Estimates from a network trained on simulations for materials that may not exist:

ML-r²SCAN+rVV10 predicts that Fm-3m Al(111) on Fm-3m ZrO2(110) (remark: this method failed a lab check) has a separation work of 1.26 J m⁻².
ML-r²SCAN with HSE06's shift predicts that amorphous Nb0.48Ti0.39La0.13O2.17 (remark: a learned potential made the glass; this method failed a lab check) has a predicted optical band gap (Tauc) of 4.16 eV.
ML-r²SCAN predicts that K2Tl2BaF6 (space group C2/m) has a hole eff. mass of 3.4 m_e.
ML-HSE06, on the structure from r²SCAN+rVV10 gives GeTe2 (space group I-42d) an electronic contribution to the relative permittivity at the HSE06 level of 10.2.